Surrogate-model predictions

compound & space group & case & theory & remark & result \\
\hline
wurtzite ZnO & - & single Si atom replacing O as a nearest neighbour of one Na atom in place of a host Zn atom & ML-estimated HSE06 & shallow levels aren't counted & transition level below conduction band (+1/0) 0.87 eV \\
zinc-blende SiGe & - & nearest-neighbour pair of interstitial Na and interstitial H, an ordered alloy & ML-HSE06 & shallow levels aren't counted & transition level above valence band (+2/0) 0.03 eV \\
beta-Ga2O3 & - & O_i defect immediately neighbouring Li occupying one Ga site & ML-estimated HSE06 & - & binding energy associated with Li_Ga(-1) + O_i(0) → Li_Ga–O_i(-1) 1.59 eV \\
wurtzite GaN & - & substitutional rhenium on the gallium sublattice next to substitutional tin on the gallium sublattice & ML-predicted HSE06 & shallow levels aren't counted & +1/0 level below the conduction band minimum 0.6 eV \\
wurtzite AlN & - & Ag on Al's site next to La on Al's site & ML-estimated HSE06 & - & binding energy at E_F = mid-gap 0.17 eV \\
zinc-blende InP & F-43m & tin atom occupying an indium site beside arsenic in place of one indium atom & surrogate HSE06 & - & binding energy with pair and constituents neutral 0.14 eV \\
C & Fd-3m & Be_C-N_i pair & ML-HSE06 & shallow levels aren't counted & (+2/+1) level measured from the valence band maximum 0.55 eV \\
rutile GeO2 & - & nearest-neighbor pair of a carbon interstitial and substitutional strontium on the germanium sublattice & ML-HSE06 & - & neutral complex dissociation energy 5.04 eV \\
Si-I & - & interstitial Cu next to interstitial F & ML-estimated HSE06 & - & fixed-charge binding energy (q = +2) -0.2 eV \\
beta-Si3N4 & P63/m & Hf-on-Si substitution directly beside one Sc atom in place of a host Si atom & estimated HSE06 & - & complex binding energy for total charge -1 -0.02 eV \\
α-Al2O3 & R-3c & Re on Al's site next to interstitial Cl & ML-predicted HSE06 & shallow levels aren't counted & +5/+4 thermodynamic level below the CBM 7.79 eV \\
SiC & - & substitutional Ta on the C sublattice diffusing with a C vacancy [+2], 3C & estimated r2SCAN & - & rate-limiting migration barrier 5.99 eV \\
LaAlO3 & - & interstitially diffusing Se carrying total charge +2, rhombohedral & estimated r2SCAN & - & migration barrier 1.42 eV \\
hexagonal La2O3 & P-3m1 & nearest-neighbour configuration of an extra N atom between lattice sites and Ba occupying one La site & ML-HSE06 & - & binding energy for E_F pinned at the conduction band's bottom 0.06 eV \\
monoclinic ZrO2 & P21/c & Hf on Zr's site next to Re on Zr's site & ML-predicted HSE06 & - & fixed-charge binding energy (q = +1) 0.02 eV \\
InGaZnO4 & P2/m & H_i defect with the P_In substitutional defect as its nearest neighbour, an ordered alloy & ML-HSE06 & - & binding energy (positive if they attract) (between neutral defects) 1.1 eV \\